Crystal  Space group  Case  Method  Ionization energy [eV]
(0001) trigonal GaSiO3 surface  P-31m  from the bulk band edges  ML-DFT-r2SCAN  6.42
(1 0 0) cubic GaCoNbLi surface  F-43m  from the bulk band edges  ML-DFT-HSE06  3.85
(1 0 1) orthorhombic PdY2Te3 surface  Pnma  from the bulk band edges  ML-DFT-r2SCAN  4.50
(3 1 0) cubic U3PaCs4S12 surface  Im-3m  from the bulk band edges  ML-DFT-HSE06  5.36
(0 1 0) triclinic Nb7CrLi24O28 surface  P1  from the bulk band edges  ML-DFT-r2SCAN  2.47
(3 1 -2) monoclinic Bi2Te5 surface  C2/m  from the bulk band edges  ML-r²SCAN+rVV10  4.78
(11-20) rhombohedral TaCu3SeS3 surface  R3m  from the bulk band edges  ML-DFT-r2SCAN  4.79
KV4O10  Pma2  (100) surface, from the bulk band edges  ML-DFT-HSE06  7.11
(1 0 0) cubic TiCa2O4 surface  Fd-3m  from the bulk band edges  ML-r²SCAN+U  6.60
(0 1 0) triclinic PbSbO5P surface  P-1  from the bulk band edges  ML-DFT-r2SCAN  6.54
(1 0 0) orthorhombic CoMnFr3F9 surface  Pnma  from the bulk band edges  ML-DFT-HSE06  6.62
(1 0 1) triclinic CuGe12Si16P3 surface  P1  from the bulk band edges  ML-r²SCAN+rVV10  4.92
(2 0 -1) monoclinic Sr5BaTe6 surface  C2/m  from the bulk band edges  ML-r²SCAN+rVV10  4.54
Mg2W7O16  R-3  (01-12) surface, from the bulk band edges  ML-DFT-HSE06  5.88
(11-20) hexagonal MnCs6S4 surface  P6_3mc  from the bulk band edges  ML-r²SCAN+rVV10  2.02
(0 0 1) monoclinic lithium orthoantimonate surface  C2/c  from the bulk band edges  ML-DFT-r2SCAN  6.72
Ca18Al3Ge3N19  P1  (10-1) surface, from the bulk band edges  ML-DFT-r2SCAN  2.90
(10-10) hexagonal TcMo2Ba4O12 surface  P6_3mc  from the bulk band edges  ML-r²SCAN+U  3.74
(1 0 0) orthorhombic InCu3Cs2Te4 surface  Ibam  from the bulk band edges  ML-DFT-HSE06  4.33
(1 0 0) tetragonal MgZrAs2O8 surface  I-4m2  from the bulk band edges  ML-DFT-HSE06  9.35
Ca4AuSb3  C2/m  (20-1) surface, from the bulk band edges  ML-r²SCAN+rVV10  3.29
(1 0 -2) monoclinic C10H18O5 surface  C2  from the bulk band edges  ML-DFT-HSE06  6.70
Ba4As2O  I4/mmm  (103) surface, from the bulk band edges  ML-r²SCAN+rVV10  1.86
In3AsSe3  Pmm2  (010) surface, from the bulk band edges  ML-r²SCAN+rVV10  5.45